Estimated by a model fitted to DFT

We ran ML-predicted r2SCAN+rVV10 on YSi2(11-20) [P6/mmm] with a NdZn(110) [Pm-3m] overlayer and found that its separation work is 1.9 J/m².
We ran ML-predicted r2SCAN+rVV10 on ZrS2(0001) [P-3m1] with a Hf3Si2(110) [P4/mbm] overlayer (remark: this method failed a lab check: work of separation) and found that its separation work is 2.8 J/m².
When P4/mmm TiAl(101) on R3m NiS(02-21) is calculated with ML-predicted r2SCAN+rVV10, the separation work is 3.2 J/m².
We ran ML-predicted r2SCAN+rVV10 on Ti5Te4(110) [I4/m] with a TiSi2(111) [Fddd] overlayer and found that its separation work is 0.9 J/m².
We ran ML-predicted r2SCAN+rVV10 on Ba3As2O8(01-12) [R-3m] with a Sc5Si3(10-10) [P63/mcm] overlayer (remark: this method failed a lab check: work of separation) and found that its separation work is 1.3 J/m².
We ran ML-predicted r2SCAN+rVV10 on SrMg2Bi2(10-11) [P-3m1] with a Pd2B(110) [Pnnm] overlayer (remark: this method failed a lab check: work of separation) and found that its separation work is 1.5 J/m².
We ran ML-predicted r2SCAN+rVV10 on MnGa(001) [P4/mmm] with a Zr9S2(001) [I41/amd] overlayer and found that its separation work is 3.4 J/m².
When Nb3Ge(111) [Pm-3n] with a Nb2AlC(0001) [P63/mmc] overlayer is calculated with ML-predicted r2SCAN+rVV10, the separation work is 4 J/m².
We ran ML-predicted r2SCAN+rVV10 on ZrGe(001) [Pnma] with a NdCd(110) [Pm-3m] overlayer and found that its separation work is 2.1 J/m².
We ran ML-predicted r2SCAN+rVV10 on SrO(100) [Fm-3m] with a NbN(100) [Fm-3m] overlayer (remark: this method failed a lab check: work of separation) and found that its separation work is 1.2 J/m².
We ran ML-predicted r2SCAN+rVV10 on MnPd(101) [P4/mmm] with a La(0001) [P63/mmc] overlayer and found that its separation work is 2.8 J/m².
We ran ML-predicted r2SCAN+rVV10 on HfO2(210) [Pca21] with a Co2Si(001) [Pnma] overlayer (remark: this method failed a lab check: work of separation) and found that its separation work is 1.5 J/m².
When YSi2(10-11) [P6/mmm] with a Cu(111) [Fm-3m] overlayer is calculated with ML-predicted r2SCAN+rVV10, the separation work is 2.4 J/m².
We ran ML-predicted r2SCAN+rVV10 on Pm-3m NiAl(110) on Fm-3m HfO2(110) (remark: this method failed a lab check: work of separation) and found that its separation work is 1.5 J/m².
We ran ML-predicted r2SCAN+rVV10 on BaAg5(10-10) [P6/mmm] with a Ta(110) [Im-3m] overlayer and found that its separation work is 2.7 J/m².
We ran ML-predicted r2SCAN+rVV10 on Al2O3(11-23) [R-3c] with a ThNi2(0001) [P6/mmm] overlayer (remark: this method failed a lab check: work of separation) and found that its separation work is 1.9 J/m².
When Pa-3 CuS2(100) on P-6m2 WC(10-11) is calculated with ML-predicted r2SCAN+rVV10, the separation work is 2.7 J/m².
When SrCaGe(101) [Pnma] with an As(0001) [R-3m] overlayer is calculated with ML-predicted r2SCAN+rVV10 (remark: this method failed a lab check: work of separation), the separation work is 1 J/m².
When I-42d AgGaSe2(110) on C2/m MgMoO4(110) is calculated with ML-predicted r2SCAN+rVV10, the separation work is 0.4 J/m².
When Sr2Si(100) [Pnma] with a VIr3(111) [Pm-3m] overlayer is calculated with ML-predicted r2SCAN+rVV10 (remark: this method failed a lab check: work of separation), the separation work is 1.7 J/m².
When GaAs(111)A [F-43m] with a CoGa(110) [Pm-3m] overlayer is calculated with ML-predicted r2SCAN+rVV10 (remark: this method failed a lab check: work of separation), the separation work is 1.3 J/m².
We ran ML-predicted r2SCAN+rVV10 on Ru7B3(0001) [P63mc] with a VH2(111) [Fm-3m] overlayer and found that its separation work is 3.8 J/m².
When Re(0001) on InTaO4(010) (wolframite structure) is calculated with ML-predicted r2SCAN+rVV10 (remark: this method failed a lab check: a work of adhesion's change between two substrates), the ideal work of separation (W_sep) is 1.9 J/m².
When P6/mmm BaAg5(11-21) on Fm-3m HfC(100) is calculated with ML-predicted r2SCAN+rVV10, the separation work is 1.5 J/m².